Surrogate-model predictions

ML-estimated r²SCAN+rVV10 gives a hexagonal Dy (10-11)/hcp Er (0001) stack a work of separation W_sep of 2.2 J/m^2. ML-estimated r²SCAN+rVV10 gives an orthorhombic Sb2S3 (101)/tetragonal CuInS2 (110) stack a work of separation W_sep of 0.35 J/m^2. ML-estimated r²SCAN+rVV10 gives a trigonal MgCl2 (0001)/tetragonal SrHBr (001) stack a work of separation W_sep of 0.2 J/m^2. ML-estimated r²SCAN+rVV10 gives an orthorhombic NiSi (111)/hexagonal Zr (10-11) stack a work of separation W_sep of 4.85 J/m^2.